Estimated by a model fitted to DFT

Formula; Functional; Remark; Work of separation [J/m2]
Cu3Au-type HfIr₃ (111)/monoclinic niobium pentoxide (100) stack; ML-r2SCAN+rVV10; this method failed a lab check: work of separation; 2.13
orthorhombic niobium monoboride (001)/B1 potassium fluoride (100) stack; ML-r2SCAN+rVV10; this method failed a lab check: work of separation; 0.53
P21212 Pd7Se4(100) on Pbcn Rh2O3(100); ML-r2SCAN+rVV10; this method failed a lab check: work of separation; 1.91
tetragonal tungsten disilicide (101)/orthorhombic YGe₃ (010) stack; ML-r2SCAN+rVV10; -; 2.43
P63/mmc Ti3AlC2(0001) on I41md NbP(103); ML-r2SCAN+rVV10; -; 4.24
face-centered cubic palladium (111)/tetragonal tin (110) stack; ML-r2SCAN+rVV10; -; 3.13
cubic lanthanum dihydride (111)/rhombohedral nickel(II) sulfide (02-21) stack; ML-r2SCAN+rVV10; -; 2.52
C2/c Cu6Sn5(100) on C2/m TaSb2(10-1); ML-r2SCAN+rVV10; -; 1.35
cubic zinc gallate (110)/orthorhombic silver sulfate (011) stack; ML-r2SCAN+rVV10; -; 1.09
cubic thorium(IV) phosphide (110)/monoclinic arsenic telluride (201) stack; ML-r2SCAN+rVV10; -; 1.02
hexagonal titanium (10-10)/α-Li₃N (11-20) stack; ML-r2SCAN+rVV10; this method failed a lab check: work of separation; 2.9
tetragonal indium bismuthide (001)/orthorhombic Ag₂BaSnS₄ (001) stack; ML-r2SCAN+rVV10; this method failed a lab check: work of separation; 0.47
CrSi2-type tantalum digermanide (10-10)/CuAu-type NbIr (101) stack; ML-r2SCAN+rVV10; -; 3.67
cubic PdCu₃ (110)/cubic Mo₃Ga (100) stack; ML-r2SCAN+rVV10; -; 4.25
C2/m Nb2Se(100) on Im-3m Fe(110); ML-r2SCAN+rVV10; -; 3.02
tetragonal magnesium fluoride (100)/tetragonal tin dioxide (100) stack; ML-r2SCAN+rVV10; -; 0.75
tetragonal VNi₃ (112)/L12 trinickel silicide (110) stack; ML-r2SCAN+rVV10; -; 4.55
orthorhombic YGe₃ (010)/cubic gallium arsenide (110) stack; ML-r2SCAN+rVV10; this method failed a lab check: work of separation; 1.66
trigonal tantalum hemicarbide (10-10)/CrVO4-type indium vanadate (011) stack; ML-r2SCAN+rVV10; this method failed a lab check: work of separation; 3.12
cubic ZrRu (100)/inverse perovskite potassium auride oxide (100) stack; ML-r2SCAN+rVV10; this method failed a lab check: work of separation; 1.13
P4/mcc NbTe4(100) on P63/mmc Co(10-10); ML-r2SCAN+rVV10; -; 1.57
trigonal Ti₆O (0001)/cubic lead selenide (110) stack; ML-r2SCAN+rVV10; this method failed a lab check: work of separation; 2.32
cubic zirconium nitride (100)/cubic ScAuSn (100) stack; ML-r2SCAN+rVV10; this method failed a lab check: work of separation; 1.63
cubic Pd₃Sn (100)/trigonal Co₂AlSi₂ (01-11) stack; ML-r2SCAN+rVV10; -; 3.61
body-centered cubic vanadium (110)/cubic cadmium selenide (100) stack; ML-r2SCAN+rVV10; this method failed a lab check: work of separation; 2.49
rhombohedral sodium yttrium sulfide (0001)/hexagonal beryllium oxide (10-10) stack; ML-r2SCAN+rVV10; -; 0.39
tetragonal barium hydride iodide (001)/tetragonal Rb₂HgO₂ (001) stack; ML-r2SCAN+rVV10; -; 0.15
aluminum (001)/antifluorite-structured lithium oxide (111); ML-r2SCAN+rVV10; this method failed a lab check: a work of adhesion's change between two substrates; 0.45
cubic barium stannate (100)/rhombohedral potassium lutetium sulfide (10-14) stack; ML-r2SCAN+rVV10; -; 1.99
cubic niobium-tin (100)/CsCl-type YAg (110) stack; ML-r2SCAN+rVV10; -; 2.81
Pm-3m SrTl(110) on Pm-3m SrTiO3(100); ML-r2SCAN+rVV10; this method failed a lab check: work of separation; 1.64
P6/mmm ThIr5(10-10) on P21/c HfO2(10-1); ML-r2SCAN+rVV10; this method failed a lab check: work of separation; 2.29